These calculated values have been blurred a little, so none is exact.

Evaluating the interface segregation energy E_seg with respect to bulk Ge for B_Ge at the GaAs/Ge(001) heterointerface (1.55×10¹⁴ per cm²) with approximate HSE06 gives about 0.0 eV.
For Sb_Si at the a-Ni0.50Si0.50/Si contact (plane 3, site 1, 4 Si neighbours, sample 3), the ΔSBH for electrons expected from approximate HSE06 + SOC (Ansatz) is about -0.8 eV.
Going by approximate r2SCAN (VASP, relaxed), the ΔSBH for electrons for the P-doped a-Ti0.50(Si,Ge)0.50/Si0.5Ge0.5 contact (wide sample 3, dopant on Si site 3 in plane 5, coordination: 1 Ge + 3 Si) should be about -0.37 eV.
Note that the approximate r2SCAN+rVV10 with HSE06 band edges valence-band offset (InSe minus TcP3) for the indium monoselenide (0001) [P63/mmc]/orthorhombic TcP3(100) interface is -0.12 eV.
With the approximate HSE06 functional, the migration barrier within the (0 0 1) plane for migration of the Hf interstitial in wurtzite BeO (No. 186, charge state +2) works out to 1.61 eV.
Next is the Ta3B4–germanium(110) interface (remark: this method failed its lab check), where approximate r2SCAN with HSE06 band edges puts the electron Schottky barrier at 0.6 eV.
Estimated segregation energy from bulk Si0.5Ge0.5 for the Cl interstitial at the interface between Si0.5Ge0.5 and the Ge(001) substrate (1.55×10¹⁴ per cm²) (remark: the alloy is an ordered stand-in) (approximate HSE06): 0.01 eV.
